# Predictions of a model fitted to DFT for known or invented materials

compound & symmetry & theory & remark & highest-frequency Γ mode without LO–TO splitting [cm^-1] \\
\hline
Ca2SnMnF8 & P-1 & ML-r2SCAN meta-GGA & without LO-TO splitting & 424 \\
Ag$_{5}$NbO$_{5}$ & C2/c, monoclinic & ML-r2SCAN meta-GGA & without LO-TO splitting & 748 \\
MgAg2SiTe4 & P2, no. 3 & ML-r²SCAN+rVV10 & without LO-TO splitting & 357 \\
LiYMg$_{2}$S$_{4}$ & P2/m, monoclinic & ML-r²SCAN+D4 & without LO-TO splitting & 358 \\
BaCo$_{2}$P$_{2}$O$_{8}$ & R3m, rhombohedral & ML-r²SCAN+U & without LO-TO splitting & 1134 \\
CaEr2Zn3P2S12 & Pnma & ML-r²SCAN+rVV10 & without LO-TO splitting & 566 \\
AlCd$_{2}$F$_{6}$ & C2/m, monoclinic & ML-r2SCAN meta-GGA & without LO-TO splitting & 599 \\
La$_{2}$Zr$_{2}$O$_{7}$ & Fd$\bar{3}$m, cubic & ML-HSEsol & without LO-TO splitting & 751 \\